Machine-learning estimates, not calculations

{"compound": "wurtzite AlN", "space_group": "P63mc", "system": "La on Al's site next to Ti on Al's site", "method": "ML-predicted HSE", "remark": "shallow levels aren't counted", "(+/2+) double donor level below the conduction band [eV]": 5.51}
{"compound": "ZrSiO4", "space_group": "I41/amd", "system": "K on Zr's site next to P on Si's site", "method": "estimated HSE", "remark": "shallow levels aren't counted", "(2-/0) transition level above the valence band [eV]": 1.56}
{"compound": "wurtzite zinc oxide", "system": "diffusion of interstitial copper, doubly positive", "method": "ML-HSE", "migration barrier [eV]": 0.59}
{"compound": "wurtzite gallium nitride", "system": "tin–tungsten defect pair (Sn_Ga–W_Ga)", "method": "ML-HSE", "E_bind (Fermi level in the middle of the gap, positive if bound) [eV]": -0.65}
{"compound": "ordered Hf0.5Zr0.5O2", "space_group": "Pc", "system": "gallium–oxygen defect pair (Ga_Hf–O_Zr), an ordered alloy", "method": "estimated HSE", "remark": "shallow levels aren't counted", "(3-/2-) triple acceptor level above the valence band [eV]": 3.34}
{"compound": "hafnium oxide", "space_group": "Pca21", "system": "fluorine–iron defect pair (F_O–Fe_Hf)", "method": "ML-predicted HSE", "E_bind ((F_O-Fe_Hf)[-] from F_O[+] + Fe_Hf[2-], positive if bound) [eV]": 0.78}
{"compound": "ZrO2", "space_group": "P42/nmc", "system": "Ti migration by the interstitial mechanism, tetragonal, charge +4", "method": "estimated r²SCAN", "migration barrier [eV]": 2.5}
{"compound": "cubic boron arsenide", "system": "gallium–vacancy defect pair (Ga_B–V_As)", "method": "ML-HSE", "remark": "shallow levels aren't counted", "(-/0) acceptor level above the valence band [eV]": 1.15}
{"compound": "β-gallium oxide", "system": "tin replacing gallium next to vanadium at an interstitial site", "method": "ML-HSE", "remark": "shallow levels aren't counted", "(3+/4+) transition level above the valence band [eV]": 1.65}
{"compound": "3C-silicon carbide", "system": "cobalt–vacancy pair moving on the carbon sublattice, net charge 0", "method": "surrogate r²SCAN", "migration barrier [eV]": 4.37}
{"compound": "rhombohedral lanthanum aluminate", "system": "cadmium–gallium defect pair (Cd_Al–Ga_La)", "method": "estimated HSE", "E_bind ((Cd_Al-Ga_La)[3-] from Cd_Al[-] + Ga_La[2-], positive if bound) [eV]": 0.06}
{"compound": "rutile titanium dioxide", "space_group": "P42/mnm", "system": "niobium–carbon defect pair (Nb_Ti–C_i)", "method": "estimated HSE", "remark": "shallow levels aren't counted", "(-/0) acceptor level below the conduction band [eV]": 0.33}